Values estimated by a neural network for real and hypothetical materials:

Compound	Functional	Result
ZnO/In0.25Al0.75N on GaN(10−10)	ML-HSE06 with spin–orbit coupling	predicted bandgap of ZnO 2.5 eV
Al0.25Ga0.75As/Al0.5625Ga0.4375As0.6875Sb0.3125 on GaAs(001)	ML-HSE06 with spin–orbit coupling	predicted bandgap of Al0.25Ga0.75As 1.6 eV
GaP0.625As0.375/GaAs heterojunction, pseudomorphic on InP(001)	ML-HSE06 with spin–orbit coupling	predicted bandgap of GaAs0.375P0.625 0.9 eV
Al0.125Ga0.875As0.5P0.5/In0.125Ga0.875As0.25P0.75 heterojunction, pseudomorphic on GaAs(001)	ML-HSE06 with spin–orbit coupling	predicted bandgap of Al0.125Ga0.875As0.5P0.5 1.8 eV
In0.375Ga0.625As0.125Sb0.875/InP heterojunction, pseudomorphic on In0.25Ga0.75As(001)	ML-HSE06 with spin–orbit coupling	predicted bandgap of In0.375Ga0.625As0.125Sb0.875 0.31 eV
InAs/GaAs0.8125Sb0.1875 on AlSb(110)	ML-HSE06 with spin–orbit coupling	predicted bandgap of InAs 0.20 eV
In0.6875Al0.3125As0.5625P0.4375/In0.125Al0.625Ga0.25As0.5Sb0.5 heterojunction, pseudomorphic on InP(001)	ML-HSE06 with spin–orbit coupling	predicted bandgap of In0.6875Al0.3125As0.5625P0.4375 1.4 eV
AlSb0.375As0.625/GaAs0.8125P0.0625Sb0.125 heterojunction, pseudomorphic on GaAs(110)	ML-HSE06 with spin–orbit coupling	predicted bandgap of AlAs0.625Sb0.375 1.0 eV
AlSb0.375As0.625/Al0.5Ga0.5As0.5625Sb0.4375 heterojunction, pseudomorphic on GaAs0.3125Sb0.6875(110)	ML-HSE06 with spin–orbit coupling	predicted bandgap of AlAs0.625Sb0.375 1.5 eV
Al0.1875Ga0.8125As0.5625Sb0.4375/In0.75Al0.25As0.6875Sb0.3125 heterojunction, pseudomorphic on GaSb(001)	ML-HSE06 with spin–orbit coupling	predicted bandgap of Al0.1875Ga0.8125As0.5625Sb0.4375 0.44 eV
Al0.1875In0.8125As/Al0.25Ga0.75As0.0625Sb0.9375 heterojunction, pseudomorphic on GaSb(001)	ML-HSE06 with spin–orbit coupling	predicted bandgap of In0.8125Al0.1875As 0.54 eV
Al0.6875Ga0.3125As/Ge0.9375Sn0.0625 on Si0.875Ge0.125(001)	ML-HSE06 with spin–orbit coupling	predicted bandgap of Al0.6875Ga0.3125As 1.5 eV
CdTe/MgTe0.875S0.125 heterojunction, pseudomorphic on Cd0.5Mg0.5Te(110)	ML-HSE06 with spin–orbit coupling	predicted bandgap of CdTe 1.3 eV
Ga0.125Al0.875As/AlP heterojunction, pseudomorphic on GaAs(001)	ML-HSE06 with spin–orbit coupling	predicted bandgap of Al0.875Ga0.125As 2.0 eV
Al0.8125In0.1875As/GaSb0.5As0.5 heterojunction, pseudomorphic on GaAs(001)	ML-HSE06 with spin–orbit coupling	predicted bandgap of In0.1875Al0.8125As 1.8 eV
Ga0.8125In0.1875As/InP0.9375As0.0625 heterojunction, pseudomorphic on GaP0.5Sb0.5(001)	ML-HSE06 with spin–orbit coupling	predicted bandgap of In0.1875Ga0.8125As 0.9 eV
Ge0.625Si0.375/Zr0.15625Si0.84375 heterojunction, pseudomorphic on Ge(110)	ML-HSE06 with spin–orbit coupling	predicted bandgap of Si0.375Ge0.625 0.9 eV
Mg0.875Hg0.125Te/Mg0.5Cd0.5Te heterojunction, pseudomorphic on ZnTe(001)	ML-HSE06 with spin–orbit coupling	predicted bandgap of Hg0.125Mg0.875Te 2.2 eV
Ga0.8125In0.1875As/In0.9375Ga0.0625P0.9375Sb0.0625 heterojunction, pseudomorphic on InP(001)	ML-HSE06 with spin–orbit coupling	predicted bandgap of In0.1875Ga0.8125As 0.6 eV
Zn0.375Hg0.625Te/Cd0.0625Mg0.9375Se0.375Te0.625 heterojunction, pseudomorphic on In0.8125Ga0.1875Sb(001)	ML-HSE06 with spin–orbit coupling	predicted bandgap of Hg0.625Zn0.375Te 0.25 eV
Si0.875Sn0.125/ZnS0.5Se0.125Te0.375 on Ge(110)	ML-HSE06 with spin–orbit coupling	predicted bandgap of Si0.875Sn0.125 0.8 eV
GaP/Al0.8125In0.1875P heterojunction, pseudomorphic on In0.25Al0.75As(001)	ML-HSE06 with spin–orbit coupling	predicted bandgap of GaP 1.0 eV
AlP/Ga0.6875In0.3125P heterojunction, pseudomorphic on AlAs0.6875Sb0.3125(001)	ML-HSE06 with spin–orbit coupling	predicted bandgap of AlP 1.5 eV
Mg0.125Cd0.1875Zn0.6875O/GaN heterojunction, pseudomorphic on Mg0.3125Zn0.6875O(10−10)	ML-HSE06 with spin–orbit coupling	predicted bandgap of Mg0.125Cd0.1875Zn0.6875O 2.4 eV
GaAs0.5Sb0.5/In0.5Al0.5As on InP(110)	ML-HSE06 with spin–orbit coupling	predicted bandgap of GaAs0.5Sb0.5 0.7 eV
Ga0.875Al0.125P/Al0.875Ga0.125As0.4375P0.5625 heterojunction, pseudomorphic on GaAs(001)	ML-HSE06 with spin–orbit coupling	predicted bandgap of Al0.125Ga0.875P 1.6 eV
Al0.9375In0.0625As/Al0.5625Ga0.4375As0.8125P0.1875 heterojunction, pseudomorphic on GaAs(001)	ML-HSE06 with spin–orbit coupling	predicted bandgap of In0.0625Al0.9375As 1.9 eV
Cd0.5625Mg0.4375Se0.75Te0.25/Cd0.5Mg0.5S0.3125Se0.3125Te0.375 heterojunction, pseudomorphic on In0.5625Ga0.4375As(001)	ML-HSE06 with spin–orbit coupling	predicted bandgap of Cd0.5625Mg0.4375Se0.75Te0.25 1.8 eV
Ga0.125In0.875As/In0.25Al0.5625Ga0.1875As0.625Sb0.375 heterojunction, pseudomorphic on GaAs(001)	ML-HSE06 with spin–orbit coupling	predicted bandgap of In0.875Ga0.125As 0.39 eV
Cd0.3125Zn0.6875Se/AlP0.3125As0.6875 heterojunction, pseudomorphic on Zn0.75Cd0.25Se(001)	ML-HSE06 with spin–orbit coupling	predicted bandgap of Zn0.6875Cd0.3125Se 1.9 eV
Al0.6875Ga0.3125Sb/Al0.75Ga0.25Sb on InAs(001)	ML-HSE06 with spin–orbit coupling	predicted bandgap of Al0.6875Ga0.3125Sb 1.3 eV
Cd0.5625Zn0.4375Se/AlP0.375As0.625 heterojunction, pseudomorphic on GaAs(001)	ML-HSE06 with spin–orbit coupling	predicted bandgap of Zn0.4375Cd0.5625Se 1.6 eV